ML-r²SCAN predicts that crystalline Hf3MnC4/a-Al2O3 (remark: a learned potential made the glass; this method failed a lab check) has an EWF of 4.13 eV.
ML-r²SCAN gives amorphous HfSiO$_4$ covered by crystalline MoAlN$_2$, with 2 O/nm² at the interface (remark: a learned potential made the glass; this method failed a lab check) an EWF of 4.49 eV.
ML-r²SCAN gives amorphous ZrO$_2$ covered by crystalline OsW (remark: a learned potential made the glass; this method failed a lab check) an EWF of 4.25 eV.
ML-r²SCAN predicts that amorphous Al$_2$O$_3$ covered by crystalline Re$_3$HfC$_4$, with 2 O/nm² at the interface (remark: a learned potential made the glass; this method failed a lab check) has an EWF of 4.82 eV.
ML-r²SCAN predicts that amorphous HfO$_2$ covered by crystalline SiAg, with 2 O/nm² at the interface (remark: a learned potential made the glass; this method failed a lab check) has an EWF of 4.04 eV.
ML-r²SCAN predicts that amorphous HfSiO$_4$ covered by crystalline Zr (remark: a learned potential made the glass; this method failed a lab check) has an EWF of 3.91 eV.
ML-r²SCAN gives amorphous ZrO$_2$ covered by crystalline ZrC (remark: a learned potential made the glass; this method failed a lab check) an EWF of 4.39 eV.
ML-r²SCAN gives crystalline Ni3Mo on amorphous Al2O3 with 2 O/nm² between them (remark: a learned potential made the glass; this method failed a lab check) an EWF of 4.79 eV.
ML-r²SCAN gives Mg3Ni on amorphous Al2O3 (remark: a learned potential made the glass; this method failed a lab check) an EWF of 3.36 eV.
ML-r²SCAN predicts that amorphous HfSiO$_4$ covered by RhTi (remark: a learned potential made the glass; this method failed a lab check) has an EWF of 4.16 eV.
ML-r²SCAN gives crystalline TaNbN2 on amorphous HfO2 with 2 O/nm² between them (remark: a learned potential made the glass; this method failed a lab check) an EWF of 4.19 eV.
ML-r²SCAN gives amorphous HfO$_2$ covered by Be$_3$Pd (remark: a learned potential made the glass; this method failed a lab check) an EWF of 3.61 eV.